Estimates for ideal, clean interfaces

Within ML-predicted r²SCAN+rVV10, A15 Cr3Si(111) on top of orthorhombic AlInN2(010) [wurtzite (10-10)] (remark: this method failed a lab check: work of separation) is found to have a work of separation of 3.8 J/m².

Within ML-predicted r²SCAN+rVV10, WC-type MoP(10-11) on top of hexagonal MoS2(0001) (remark: this method failed a lab check: work of separation) is found to have a work of separation of 0.98 J/m².

a film of Sc(0001) on Ti-ended Ti2AlC(0001) was studied in ML-predicted r²SCAN+rVV10 (remark: this method has passed no lab check, and failed one on pairs that react), where its work of separation equals 3.27 J/m².

a film of CuZn(110) on TiAl-ended Ti3AlN(111) was studied in ML-predicted r²SCAN+rVV10 (remark: this method has passed no lab check, and failed one on pairs that react), where its work of separation equals 3.34 J/m².